{"compound": "cubic Be₁₃Er", "space_group": "Fm3̄c", "method": "ML-DFT (r2SCAN)", "phonon-limited resistivity at 300 K [μΩ cm]": 13}
{"compound": "rhombohedral Ga₃Ag₄Ge", "space_group": "R3", "method": "ML-DFT (PBEsol)", "phonon-limited resistivity at 300 K [μΩ cm]": 19}
{"compound": "orthorhombic Fe₄ZrSb", "space_group": "C222₁", "method": "ML-DFT (r2SCAN)", "phonon-limited resistivity at 300 K [μΩ cm]": 68}
{"compound": "monoclinic Nb₄TiS₄", "space_group": "C2/m", "method": "ML-DFT (r2SCAN)", "phonon-limited resistivity at 300 K [μΩ cm]": 123}
{"compound": "hexagonal Ru₆ScSi₄", "space_group": "P6̄m2", "method": "ML-DFT (r2SCAN)", "phonon-limited resistivity at 300 K [μΩ cm]": 59}
{"compound": "orthorhombic Sn₇Pt₁₆Sc₆", "space_group": "Ibam", "method": "ML-DFT (r2SCAN)", "phonon-limited resistivity at 300 K [μΩ cm]": 97}
{"compound": "rhombohedral AlTa₃C₂", "space_group": "R3m", "method": "ML-DFT (r2SCAN)", "phonon-limited resistivity at 300 K [μΩ cm]": 33}
{"compound": "rhombohedral Sn₂Ti₉Hf₉C₁₂N", "space_group": "R3̄m", "method": "ML-DFT (r2SCAN)", "phonon-limited resistivity at 300 K [μΩ cm]": 26}
{"compound": "triclinic LaZn₈Si₇Sb₁₇Rh₂", "space_group": "P1", "method": "ML-PBEsol+SOC", "phonon-limited resistivity at 300 K [μΩ cm]": 99}
{"compound": "tetragonal PtFeZnBe", "space_group": "P4mm", "method": "ML-DFT (r2SCAN)", "phonon-limited resistivity at 300 K [μΩ cm]": 13}
{"compound": "BaGe", "space_group": "Cmcm", "method": "ML-DFT (r2SCAN)", "phonon-limited resistivity at 300 K [μΩ cm]": 66}
{"compound": "orthorhombic Cr₂CePN", "space_group": "Cmcm", "method": "ML-DFT (r2SCAN)", "phonon-limited resistivity at 300 K [μΩ cm]": 76}